Rough figures, taken from calculations and perturbed at random

Task: estimate the approximate HSE06 result for a substitutional B impurity at the C site next to a substitutional Mg impurity at the Si site in 4H-silicon carbide (remark: B_C–Mg_Si can rearrange into a lower defect).
Answer: pairing energy (B$_{\mathrm{C}}^{-1}$ + Mg$_{\mathrm{Si}}^{0}$ -> (B$_{\mathrm{C}}$-Mg$_{\mathrm{Si}}$)$^{-1}$, positive = bound) 1.46 eV